Machine-learning estimates, not calculations

Q: What does ML-estimated r2SCAN+rVV10 give for the 3C-Ag (110)/monoclinic ZrSe3 (001) interface (remark: this method failed a lab check: work of separation)?
A: The ideal work of separation is 0.99 J m-2.

Q: What does ML-estimated r2SCAN+rVV10 give for Pnma GdGaO3(100) on R3m GeTe(11-20)?
A: The ideal work of separation is 0.52 J m-2.

Task: estimate the ML-estimated r2SCAN+rVV10 result for the cubic LaP (100)/cubic InP (100) interface.
Answer: ideal work of separation 1.34 J m-2

Q: What does ML-estimated r2SCAN+rVV10 give for the cubic V3Ge (110)/cubic LiBr (110) interface (remark: this method failed a lab check: work of separation)?
A: The ideal work of separation is 0.91 J m-2.

Q: What does ML-estimated r2SCAN+rVV10 give for the cubic SrS (100)/orthorhombic Sr3As4 (110) interface?
A: The ideal work of separation is 0.54 J m-2.

Task: estimate the ML-estimated r2SCAN+rVV10 result for P-31m CaSb2O6(10-12) on P4/nmm Ba2OTe(001).
Answer: ideal work of separation 1.13 J m-2

Q: What does ML-estimated r2SCAN+rVV10 give for I4/mmm BaO2(001) on I-42m Cu2WS4(001)?
A: The ideal work of separation is 0.4 J m-2.

Q: What does ML-estimated r2SCAN+rVV10 give for the cubic NiMnSb (111)/cubic HoTl (110) interface?
A: The ideal work of separation is 2.46 J m-2.

Q: What does ML-estimated r2SCAN+rVV10 give for the orthorhombic ScGe2 (010)/orthorhombic Pd7Se4 (010) interface?
A: The ideal work of separation is 2.8 J m-2.

Task: estimate the ML-estimated r2SCAN+rVV10 result for the monoclinic TaSb2 (001)/tetragonal Zr3GeO8 (001) interface (remark: this method failed a lab check: work of separation).
Answer: ideal work of separation 1.89 J m-2

Q: What does ML-estimated r2SCAN+rVV10 give for P63/mmc Co(0001) on R3m KNO3(11-20) (remark: this method failed a lab check: work of separation)?
A: The ideal work of separation is 0.72 J m-2.

Task: estimate the ML-estimated r2SCAN+rVV10 result for the cubic Nb3Al2C (110)/tetragonal Pt2Si (100) interface.
Answer: ideal work of separation 3.79 J m-2